Output of a DFT surrogate for real and hypothetical materials (not calculations).

ML-r2SCAN run on Bi2Mo5W5Au2 intermetallic in P4mm finished: logarithmic volume derivative of the magnetic moment = 3.9
ML-r2SCAN+U run on strontium cobalt platinum oxide (Sr3CoPtO6) in R-3c finished: logarithmic volume derivative of the magnetic moment = 0.1
ML-r2SCAN run on GdTi intermetallic in Cmcm finished: logarithmic volume derivative of the magnetic moment = 0.3
ML-r2SCAN run on GdBiNi4 in F-43m finished: logarithmic volume derivative of the magnetic moment = 0.2
ML-r2SCAN run on barium manganese ruthenium antimonide (BaMnRuSb2) in I-4m2 finished: logarithmic volume derivative of the magnetic moment = 0.5
ML-r2SCAN run on manganese rhodium silicide (Mn2RhSi9) in P4/mmm finished: logarithmic volume derivative of the magnetic moment = 4.9
ML-r2SCAN run on Cu4CoPt3 intermetallic in Pmmm finished: logarithmic volume derivative of the magnetic moment = 0.5
ML-r2SCAN run on Ti2Cr2Ir2ZnSi in P-4m2 finished: logarithmic volume derivative of the magnetic moment = 1.6